- Ta4IrC3 in P63/mmc: ML-r2SCAN bulk resistivity at room temperature 45.8 μΩ cm